Surrogate-model predictions for possibly hypothetical materials (not simulated directly):

crystal, space group, system, method, remark, result
MgNb2O3(PO4)2, "R-3c, rhombohedral", "(01-114) slab, from the bulk band edges", ML-r2SCAN, -, ionization energy 9.0 eV
La3HgO7, "C2221, orthorhombic", (011) slab, ML-RPBE, -, RPBE-calculated adsorption energy E_ads for OH 0.8 eV
R-3m RbLuSe2(10-14) covered by P63/mmc Ti(0001), -, -, ML-r2SCAN+rVV10 with HSE06 band edges, this method failed a lab check, electron Schottky barrier 0.3 eV
lutetium tantalate, "C2/c, monoclinic", Ga incorporated on the O sublattice, ML-HSE06, further charges may be stable, (+/0) CTL above the VBM 3.8 eV
Tl7Cr3Cu7Si11Pb7O40, "P21, monoclinic", -, ML-r2SCAN+U, -, shear modulus G 20 GPa
ZrCo12B6, R-3m, -, ML-r2SCAN, -, predicted band gap Eg 0.0 eV
Ba2Cu2Zn2S5, "C2/m, monoclinic", 300 K, ML-r2SCAN, -, lattice thermal conductivity without isotope scattering 1.3 W/(m·K)
CrCoAlC, "P-3m1, trigonal", -, ML-r2SCAN, -, shear modulus G 116 GPa
bilayer AgLaP2Se6, -, -, ML-r2SCAN+rVV10, this method failed a lab check, work of adhesion (Wad) 0.26 J/m^2
TbCuS2, "P21/c, monoclinic", interstitial H atom, "an ML model of the study of a defect (r2SCAN+rVV10, against HSE06's band edges)", further charges may be stable, mid-gap defect formation energy in the most favourable chemical-potential limit 1.8 eV
1T-TaSe2–1L-Sb2Te3 interface, -, -, ML-r2SCAN+rVV10 with HSE06 band edges, this method failed a lab check, electron Schottky barrier 0.4 eV
Y4Pt3Zn, "R-3m, rhombohedral", (01-15) slab, ML-r2SCAN, -, E_surf 1.2 J/m^2